Values estimated by a neural network for materials that may not exist (not simulated directly).

With ML-r2SCAN+U+rVV10 shifted to the HSE06 gap, we obtain for rhombohedral MnCdGe2Br8 (No. 166) a refractive index at 589 nm of 2.33.